crystal, functional, remark, result
Al0.9Zn0.1O1.45 deposited on InGaAs2, ML-r²SCAN with hybrid band edges, a learned potential made the glass; this method failed a lab check, conduction band discontinuity (Al0.9Zn0.1O1.45 minus InGaAs2) 2.73 eV
V0.9Al0.1O1.67Ge0.19 deposited on 4H-SiC, ML-r²SCAN with hybrid band edges, a learned potential made the glass; this method failed a lab check, conduction band discontinuity (V0.9Al0.1O1.67Ge0.19 minus 4H-SiC) -0.03 eV
Al0.9Ta0.1O1.6 deposited on Si, ML-r²SCAN with hybrid band edges, a learned potential made the glass; this method failed a lab check, conduction band discontinuity (Al0.9Ta0.1O1.6 minus Si) 1.55 eV
Zr0.2Ti0.8O2 deposited on GaN, ML-r²SCAN with hybrid band edges, a learned potential made the glass; this method failed a lab check, conduction band discontinuity (Ti0.8Zr0.2O2 minus GaN) 0.67 eV